1. CaMn2Pd2 [I4/mmm]: ML-r2SCAN spectral reflectance R(λ) at 450 nm 47 %